Source of all values: a machine-learned model estimating the named method's output, not calculations or measurements. Some random noise has been added.

ML-estimated DFT-HSE06 predicts the pairing energy (> 0 is attractive) for neutral pair from neutral constituents for Na_Si–Zn_i in zincblende SiGe (alloy with ordered site occupancy) to be 4.1 eV.
As for tungsten on a lattice site complexed with an iron interstitial in diamond cubic elemental silicon, the binding energy (positive if they attract) (between neutral defects) with ML-estimated DFT-HSE06 comes out at 2.0 eV.
The binding energy (positive if they attract) (between neutral defects) for the Ru–Cr complex (Ru_{i}–Cr_{Ge}) in diamond-cubic germanium, according to ML-estimated DFT-HSE06, is 2.05 eV.
The short answer is that the ML-estimated DFT-HSE06 interstitial trapping energy for a single manganese interstitial held at the vacancy-centred Al4V cluster in α-Ge (remark: all defects neutral) is 2.8 eV.
This section concerns germanium-site beryllium paired with silicon-site barium (BeGe–BaSi) in zinc blende SiGe (an ordered alloy), whose binding energy Eb (> 0 is attractive) for neutral pair from neutral constituents in ML-estimated DFT-HSE06 is 1.6 eV.
Question: For a monovacancy with two Ga and two Bi substituted in its first shell in Si, what is the total neutral-cluster binding energy in ML-estimated DFT-HSE06? Answer: about 6.6 eV.
Here the vacancy-dopant cluster binding energy (amount by which the neutral cluster lies below all its isolated neutral parts) for a vacancy decorated with four As on adjacent substitutional sites in diamond-cubic Ge (Fd-3m) is given by ML-estimated DFT-HSE06 as about 6.4 eV.
